{"compound": "Y6Ga3O", "space_group": "Cmc2_1, #36", "method": "ML-r²SCAN", "Ranganathan–Ostoja-Starzewski anisotropy index": 0.67}
{"compound": "Cs2BrNO8", "space_group": "Fdd2, #43", "method": "ML-r²SCAN", "Ranganathan–Ostoja-Starzewski anisotropy index": 0.51}